compound; symmetry; functional; remark; result
Ca8Al9Au3(10-14) surface; R-3m; ML-BEEF-vdW, on RPBE's structures; -; BEEF-vdW hydrogen adsorption energy E_ads -0.50 eV
P4/mmm MnPd(110) on F-43m SiGe(110); -; ML-r2SCAN+rVV10; this method failed a lab check; work of interfacial separation 2.64 J m-2
Ag3Al7; P31m; ML-r2SCAN; -; bare plasma frequency ωpl 7.53 eV
cubic AlSb (110)/cubic Y2O3 (110) heterostructure; -; ML-r2SCAN+rVV10 with HSE06 band edges; -; valence band offset Ev(film) − Ev(substrate) 3.14 eV
amorphous Si59S26Ba15 oxide; -; ML-r2SCAN+rVV10; a learned potential made the glass; material density 2.92 g cm⁻³
Y3In3TeS7(110) surface; Pnnm; ML-r2SCAN+rVV10; -; ionization energy 5.25 eV
MnIn2F8; C2/m; ML-r2SCAN+U and HSE06; -; total (electronic + ionic) dielectric constant 7.9
Zr31N32; Pm-3m; ML-r2SCAN; -; modulus of rigidity 161 GPa
AlAs1−xSbx (x = 0.9375)/InxAl1−xAs (x = 0.625), (001) orientation, at the in-plane lattice constant of InP0.9375Sb0.0625; -; ML-HSE06 with spin–orbit coupling; this method failed a lab check; conduction band offset Ec(second layer) − Ec(first layer) -0.65 eV
Ta (110)/MoC (10−10); -; ML-r2SCAN+rVV10; this method failed a lab check; work of separation (WoS) 6.01 J m-2
hexagonal WN (0001)/B2 ThTe (110) interface; -; ML-r2SCAN+rVV10; this method failed a lab check; work of interfacial separation 3.79 J m-2
amorphous yttrium silicon aluminum scandium oxide (Si/(Y+Si+Al+Sc) = 0.36, Al/(Y+Si+Al+Sc) = 0.07, Sc/(Y+Si+Al+Sc) = 0.06); -; ML-r2SCAN; a learned potential made the glass; formation energy -3.45 eV per atom
a-Al2O3 with a crystalline Ta3Tl overlayer; -; ML-r2SCAN; "a learned potential made the glass; this method failed a lab check"; EWF 3.94 eV
MnSn2Ir6Pt6Rh; Pm; ML-r2SCAN, quasi-harmonic to first order; -; mean linear thermal expansion coefficient at room temperature from r2SCAN 8.6 ×10⁻⁶ K⁻¹
KC2O4N5·2H2O; P1; ML-r2SCAN+rVV10; -; me* 12.0 mₑ
AlPbS3 homobilayer; -; ML-r2SCAN+rVV10; this method failed a lab check; interlayer separation energy 0.315 J m-2
Y3Ru3Se2O11; Fmm2; ML-r2SCAN; -; heat of formation -2.06 eV per atom
Yb3Nb4SiNi13B2(111) surface; P-1; an ML model of the study of adsorption in HSE06+D4 (starting from r2SCAN's structures); -; HSE06-D4 Ead of C 1.62 eV
Ba2CdPoO6; C2; ML-HSE06; -; high-frequency relative permittivity 4.57
BaNi4Pt; Cmmm; ML-r2SCAN; -; modulus of rigidity 51 GPa
Si0.125Ge0.75Sn0.125/GaAs0.3125P0.6875 on GaAs(110); -; ML-HSE06 with spin–orbit coupling; this method failed a lab check; valence band offset Ev(first layer) − Ev(second layer) 0.92 eV
InHfF5; Immm; ML-r2SCAN+rVV10; -; heat of formation -3.40 eV per atom
Ca6Mn3Zn2Fe2O16; R-3c; ML-r2SCAN; -; predicted band gap 0.48 eV
Zr3CoSi5; P-62m; ML-r2SCAN; -; modulus of rigidity 87 GPa